About these data: all values are estimated by a machine-learned model of the named method and are neither calculated nor measured. Some random noise has been added.

Surrogate r2SCAN+rVV10 predicts the relaxed film-substrate work of separation for an overlayer of Tl(0001) on PtSi(011) (MnP structure) with 1.45 ML of N at the buried interface (remark: this method has passed no lab check, and failed one on pairs that react) to be 0.4 J/m².
When YF3(010) (β-YF3 structure) coated with Mg(0001), with C at an areal density of 8.1 nm^-2 at the boundary (remark: this method failed a lab check: a work of adhesion's change between two substrates) is treated with surrogate r2SCAN+rVV10, the work of separation (relaxed, with the impurity staying on whichever surface gives the lower energy) is about 0.47 J/m2.
Within surrogate r2SCAN+rVV10, the relaxed separation energy per unit area for a film of Cu3Au(111) on TiSi2(111) (C49 structure) with 0.62 ML of S at the interface (remark: this method has passed no lab check, and failed one on pairs that react) comes to 1.0 J/m2.
Surrogate r2SCAN+rVV10 puts the work of separation for Rh(111) on ZrO2(-111) (baddeleyite structure) with Cl impurities at 9.8e14 cm⁻² where the two meet (remark: this method failed a lab check: a work of adhesion's change between two substrates) at 0.4 J/m².
Surrogate r2SCAN predicts the relaxed film-substrate work of separation for Rh(001) bonded to corundum-type Ga2O3(11-20) with Al at an areal density of 13.0 nm^-2 in between (remark: not checked against measurements) to be about 2.36 J/m2.
Entry for the Sb(0001)/TaN-ended Ta2N(-12-11) (ε-Fe2N structure) interface with a sheet density of 6.9e14 Cl atoms per cm² (remark: not checked against measurements): surrogate r2SCAN relaxed adhesion energy (work per area to split the interface, minimized over which surface keeps the impurity) = 0.2 J/m².
Method: surrogate r2SCAN+rVV10; property: relaxed adhesion energy (work per area to split the interface, minimized over which surface keeps the impurity); structure: the Ti(0001)/ScN(001) (rock salt structure) interface with 1.3e15 O atoms per square centimetre (remark: this method failed its lab check); value: 2.0 J/m².
At the surrogate r2SCAN+rVV10 level, the film-substrate work of separation (including relaxation, with the impurity remaining on the surface where it is more stable) for Ag(001)/MoB2(10-14) (rhombohedral MoB2 structure) with 8.6 B atoms per square nanometre between film and substrate (remark: this method has passed no lab check, and failed one on pairs that react) is 2.4 J/m².
